At the ML-r2SCAN level, Pd5Ni2Cu2 intermetallic (space group P-1) shows a bulk resistivity × electron mean free path of 11.5 ×10⁻¹⁶ Ω m². At the ML-r2SCAN level, La3Zn2Cu2Si4 (lanthanum zinc copper silicide) (space group Immm) shows a bulk resistivity × electron mean free path of 25.7 ×10⁻¹⁶ Ω m². According to ML-r2SCAN, Pd8CuF2 (space group C2/m) has a bulk resistivity × electron mean free path of 17.1 ×10⁻¹⁶ Ω m². At the ML-r2SCAN level, Zr4AlPd4Au intermetallic (space group Ibam) shows a bulk resistivity × electron mean free path of 19.9 ×10⁻¹⁶ Ω m². At the ML-r2SCAN level, AgPdSn2 intermetallic (space group P2_1/m) shows a bulk resistivity × electron mean free path of 13.2 ×10⁻¹⁶ Ω m². At the ML-r2SCAN level, La8IrCu2 intermetallic (space group C2/m) shows a bulk resistivity × electron mean free path of 26.5 ×10⁻¹⁶ Ω m². At the ML-r2SCAN level, Mg2Ni2Au3 intermetallic (space group C2/m) shows a bulk resistivity × electron mean free path of 12.6 ×10⁻¹⁶ Ω m². At the ML-r2SCAN+rVV10 level, Sr2IrCuSb (space group P4/mmm) shows a bulk resistivity × electron mean free path of 21.1 ×10⁻¹⁶ Ω m². At the ML-r2SCAN level, Pd4SrAl3 intermetallic (space group R-3m) shows a bulk resistivity × electron mean free path of 12.6 ×10⁻¹⁶ Ω m². At the ML-r2SCAN level, Ca2PdAuAs2 (calcium palladium gold arsenide) (space group P-6m2) shows a bulk resistivity × electron mean free path of 28.1 ×10⁻¹⁶ Ω m². At the ML-r2SCAN level, V6MnZn (space group Pm-3) shows a bulk resistivity × electron mean free path of 16.3 ×10⁻¹⁶ Ω m². At the ML-r2SCAN level, La5AgPd8Au2 intermetallic (space group P4/m) shows a bulk resistivity × electron mean free path of 28.2 ×10⁻¹⁶ Ω m². According to ML-r2SCAN+rVV10, SrPdRhAs2 (strontium palladium rhodium arsenide) (space group Pmn2_1) has a bulk resistivity × electron mean free path of 18.1 ×10⁻¹⁶ Ω m². At the ML-r2SCAN level, Zn2SPd4 (space group R-3m) shows a bulk resistivity × electron mean free path of 15.7 ×10⁻¹⁶ Ω m². According to ML-r2SCAN, BaCoAgP (barium cobalt silver phosphide) (space group P4/nmm) has a bulk resistivity × electron mean free path of 19.1 ×10⁻¹⁶ Ω m². According to ML-r2SCAN, Ti3Co4In2 intermetallic (space group C2/m) has a bulk resistivity × electron mean free path of 32.8 ×10⁻¹⁶ Ω m².